Estimates, from a fitted model

For each compound: ML-estimated atomic volume [Å³]; ML-estimated Debye θ [kelvin]; ML-estimated highest optical phonon frequency [cm⁻¹]; ML-estimated thermal conductivity κ [W/(m K)]
Zr2ZnAgF11 = 14.46 310 690 1.1
Sr6Mn5O16 = 12.02 480 640 2.7
Rb2InAs2 = 34.9 160 220 1.0
HfN0.9Au0.1I = 22.9 190 700 3.1
Na2Sc2GeS6 (Fdd2) = 22.6 300 440 1.6
Mn2OCl5 = 21.5 220 650 1.3
InAs2H2C6S4Cl4 = 19.93 180 2400 1.5
TbAgSe2 = 24.8 210 190 0.9
H12MoC5N2Cl5O = 12.56 240 3100 1.6
CaScLaO4 = 13.86 500 670 2.6
Na4HgTe3O = 27.4 160 420 0.62
Ga3RhCl3 = 22.2 240 360 1.1
VSCl3O2 = 20.8 220 1000 1.4
Eu0.4Ba0.6Pb = 37.0 140 120 2.8
BaNaNiF6 = 14.07 290 570 1.8
LiMg2Al(CN2)4 = 11.73 510 2200 4.4